# Learned estimates of DFT results for known or invented materials

According to ML-DFT (r2SCAN), Rb2BaTa2O7 [I4/mmm] (at 300 K) has a median mean free path Λ of thermal energy carriers of 18.9 nm. According to ML-DFT (r2SCAN), ZrBi$_{2}$CaS$_{6}$ [Fdd2, orthorhombic] (at a temperature of 300 K) has a median mean free path Λ of thermal energy carriers of 16.7 nm. At the ML-r2SCAN+rVV10 level, GaLuY$_{4}$Te$_{2}$S$_{6}$ [P$\bar{1}$, triclinic] (at a temperature of 300 K) shows a median mean free path Λ of thermal energy carriers of 20.4 nm. According to ML-DFT (r2SCAN), HgCu$_{2}$SiSe$_{3}$S [Cm, monoclinic] (at a temperature of 300 K) has a median mean free path Λ of thermal energy carriers of 59 nm. At the ML-r2SCAN+rVV10 level, As$_{3}$Se$_{3}$I$_{2}$Br [Pca2$_{1}$, orthorhombic] (at a temperature of 300 K) shows a median mean free path Λ of thermal energy carriers of 8.2 nm. At the ML-DFT (r2SCAN) level, In$_{3}$SbN$_{4}$ [Cm, monoclinic] (at a temperature of 300 K) shows a median mean free path Λ of thermal energy carriers of 107 nm. According to ML-DFT (r2SCAN), Cd2Si2AsP3 [Pnma] (at 300 K) has a median mean free path Λ of thermal energy carriers of 320 nm. According to ML-r2SCAN+U, Ca2U2Se3SO16 [P-1] (at 300 K) has a median mean free path Λ of thermal energy carriers of 9.9 nm.